Surrogate-model predictions

Formula  Method  Remark  Result
cubic TiC(100)/trigonal Hf2N2S(0001) interface  surrogate r²SCAN+rVV10  this method failed a lab check: work of separation  work of interfacial separation 1.8 J/m2
L12 NbIr3(111)/hcp Os(0001) interface  surrogate r²SCAN+rVV10  -  work of interfacial separation 6.5 J/m2
tetragonal YB4(001)/monoclinic TaON(100) interface  surrogate r²SCAN+rVV10  this method failed a lab check: work of separation  work of interfacial separation 2.5 J/m2
fcc Ag(100)/tetragonal Pt3Ge(101) interface  surrogate r²SCAN+rVV10  -  work of interfacial separation 2.6 J/m2
R-3m YOF(0001) on R-3m Bi2Te2Se(0001)  surrogate r²SCAN+rVV10  -  work of interfacial separation 0.2 J/m2
hexagonal Ta5N6(0001)/CsCl-type YbIn(111) interface  surrogate r²SCAN+rVV10  -  work of interfacial separation 2.8 J/m2
AgMg(110) on top of LaGaO3(010) (orthorhombic perovskite structure)  surrogate r²SCAN+rVV10  this method failed a lab check: a work of adhesion's change between two substrates  work of separation (WoS) 2.4 J/m2
orthorhombic Pt2Ge3(100)/rock-salt TbAs(100) interface  surrogate r²SCAN+rVV10  -  work of interfacial separation 1.7 J/m2
Pb(111) on top of ZnWO4(010) (wolframite structure)  surrogate r²SCAN+rVV10  this method failed a lab check: a work of adhesion's change between two substrates  work of separation (WoS) 0.5 J/m2
hexagonal Be(10-10)/hexagonal Zn(0001) interface  surrogate r²SCAN+rVV10  -  work of interfacial separation 2 J/m2
cubic HfW2(111)/tetragonal WSi2(110) interface  surrogate r²SCAN+rVV10  -  work of interfacial separation 5.1 J/m2
CsCl-type TmTl(110)/hexagonal Tc(10-10) interface  surrogate r²SCAN+rVV10  -  work of interfacial separation 3.3 J/m2
orthorhombic HfSi2(010)/orthorhombic SrCaSi(001) interface  surrogate r²SCAN+rVV10  this method failed a lab check: work of separation  work of interfacial separation 1.7 J/m2
P6/mmm ZrB2(0001) on P63/mmc Mg(0001)  surrogate r²SCAN+rVV10  -  work of interfacial separation 4.1 J/m2
Fm-3m Ag(110) on Pm-3m YPd3(110)  surrogate r²SCAN+rVV10  -  work of interfacial separation 3.2 J/m2
cubic GaP(110)/C-type Pr2O3(110) interface  surrogate r²SCAN+rVV10  -  work of interfacial separation 1.5 J/m2
tetragonal ZrAl3(001)/hexagonal MoN(10-10) interface  surrogate r²SCAN+rVV10  -  work of interfacial separation 3.7 J/m2
trigonal HfS2(0001)/trigonal CaMg2N2(0001) interface  surrogate r²SCAN+rVV10  -  work of interfacial separation 0.8 J/m2
orthorhombic NiGe(101)/trigonal ZrSe2(0001) interface  surrogate r²SCAN+rVV10  this method failed a lab check: work of separation  work of interfacial separation 0.8 J/m2
Fd-3m ZnAl2S4(100) on I4/mmm Ba2ZrS4(001)  surrogate r²SCAN+rVV10  -  work of interfacial separation 0.7 J/m2
cubic LuRh2(111)/cubic TiW(100) [bcc (100)] interface  surrogate r²SCAN+rVV10  -  work of interfacial separation 5 J/m2
L21 Co2FeAl(111)/orthorhombic ZrTe5(010) interface  surrogate r²SCAN+rVV10  -  work of interfacial separation 1.8 J/m2
hexagonal Sc5Si3(0001)/trigonal ZrSe2(0001) interface  surrogate r²SCAN+rVV10  this method failed a lab check: work of separation  work of interfacial separation 1.8 J/m2
bcc Mo(110)/orthorhombic LaGaO3(100) interface  surrogate r²SCAN+rVV10  this method failed a lab check: work of separation  work of interfacial separation 2.5 J/m2
Cmcm YSi(111) on P63/mmc Sr(0001)  surrogate r²SCAN+rVV10  -  work of interfacial separation 1.2 J/m2
bcc W(110)/tetragonal Sn(110) interface  surrogate r²SCAN+rVV10  -  work of interfacial separation 3.2 J/m2
fcc Rh(111)/cubic InSb(110) interface  surrogate r²SCAN+rVV10  this method failed a lab check: work of separation  work of interfacial separation 2.2 J/m2
orthorhombic ZrSi(001)/wurtz-stannite Cu2CdSiS4(010) interface  surrogate r²SCAN+rVV10  this method failed a lab check: work of separation  work of interfacial separation 1.3 J/m2
fcc Pt(110)/sillenite Bi12GeO20(110) interface  surrogate r²SCAN+rVV10  this method failed a lab check: work of separation  work of interfacial separation 1.5 J/m2
hexagonal MoN(11-20)/spinel Co3O4(111) interface  surrogate r²SCAN+rVV10  this method failed a lab check: work of separation  work of interfacial separation 3.5 J/m2
α-BaCu2S2(101)/orthorhombic PbBr2(001) interface  surrogate r²SCAN+rVV10  -  work of interfacial separation 0.5 J/m2
Al(001) on top of La-terminated La2SiO5(010) (X1 oxyorthosilicate structure)  surrogate r²SCAN+rVV10  this method failed a lab check: a work of adhesion's change between two substrates  work of separation (WoS) 1.1 J/m2